Surrogate-model predictions

ML-predicted r2SCAN+rVV10 gives the Zn(0001)/wolframite-structured ZnWO4(010) interface (remark: this method failed a lab check: a work of adhesion's change between two substrates) a work of separation of 0.4 J m⁻².

ML-predicted r2SCAN+rVV10 gives R-3m Th3N4(0001) covered by Pnma Pt3Ge2(101) (remark: this method failed a lab check: work of separation) a work of separation of 1.5 J m⁻².

ML-predicted r2SCAN+rVV10 predicts that the CoAl(110)/fluorite-structured BaF2(110) interface (remark: this method failed a lab check: a work of adhesion's change between two substrates) has a work of separation of 0.5 J m⁻².

ML-predicted r2SCAN+rVV10 gives P-3m1 Nd2O2Se(01-11) covered by Pbam Ti9Se2(010) (remark: this method failed a lab check: work of separation) a work of separation of 1.3 J m⁻².

ML-predicted r2SCAN+rVV10 gives P42/mnm GeO2(110) covered by Pbam Y4C5(100) (remark: this method failed a lab check: work of separation) a work of separation of 1.9 J m⁻².

ML-predicted r2SCAN+rVV10 gives Pn-3m Cu2O(110) covered by R32 Ni3Se2(10-11) (remark: this method failed a lab check: work of separation) a work of separation of 1.4 J m⁻².

ML-predicted r2SCAN+rVV10 gives Fm-3m Pt(111) on P63/mmc Na3P(10-10) (remark: this method failed a lab check: work of separation) a work of separation of 1.9 J m⁻².

ML-predicted r2SCAN+rVV10 predicts that P-31m Ta2N(0001) covered by Im-3m Nb(111) has a work of separation of 4.5 J m⁻².

ML-predicted r2SCAN+rVV10 predicts that Pm-3m YZn(110) on Pbca HfO2(010) (remark: this method failed a lab check: work of separation) has a work of separation of 1.9 J m⁻².

ML-predicted r2SCAN+rVV10 gives P63/mmc Ti(0001) covered by P-6m2 WC(10-10) a work of separation of 6.4 J m⁻².

ML-predicted r2SCAN+rVV10 predicts that 4H SiC(10-10) covered by Immm Na2PtO2(011) has a work of separation of 1.8 J m⁻².

ML-predicted r2SCAN+rVV10 gives R-3m Tl2O(0001) covered by P63/mmc MoTe2(0001) a work of separation of 0.4 J m⁻².

ML-predicted r2SCAN+rVV10 gives Pbam Bi2Al4O9(010) covered by Cmce P(010) a work of separation of 0.2 J m⁻².

ML-predicted r2SCAN+rVV10 gives P-31m Ta2N(0001) covered by Pm-3m MgAu(111) a work of separation of 3.1 J m⁻².

ML-predicted r2SCAN+rVV10 gives Fm-3m KBr(100) covered by I41/amd ZrSiO4(110) a work of separation of 0.3 J m⁻².

ML-predicted r2SCAN+rVV10 gives Fm-3m Co2MnGe(111) covered by Pnma ZrPtGe(001) a work of separation of 4.6 J m⁻².

ML-predicted r2SCAN+rVV10 predicts that Pm-3m RuAl(110) on P63/mmc AuSn(10-10) has a work of separation of 2.4 J m⁻².

ML-predicted r2SCAN+rVV10 predicts that Fm-3m NaBr(110) on I-42d AgGaSe2(101) has a work of separation of 0.3 J m⁻².

ML-predicted r2SCAN+rVV10 predicts that P-3m1 CaMg2Bi2(0001) covered by P63/mmc SrIn2P2(0001) has a work of separation of 1.1 J m⁻².

ML-predicted r2SCAN+rVV10 predicts that Cmcm FeAl6(111) on I4/mcm Co2B(101) has a work of separation of 4.1 J m⁻².

ML-predicted r2SCAN+rVV10 gives I-42d AgInTe2(001) covered by Fd-3m ZrW2(111) (remark: this method failed a lab check: work of separation) a work of separation of 3.3 J m⁻².

ML-predicted r2SCAN+rVV10 gives Fm-3m VN(100) covered by Pm-3m VIr3(111) a work of separation of 2.7 J m⁻².

ML-predicted r2SCAN+rVV10 gives P212121 BaSiO3(001) covered by Im-3m W(111) (remark: this method failed a lab check: work of separation) a work of separation of 1.2 J m⁻².

ML-predicted r2SCAN+rVV10 predicts that I4/mmm Rb2HgO2(001) on Fm-3m LiBr(100) has a work of separation of 0.2 J m⁻².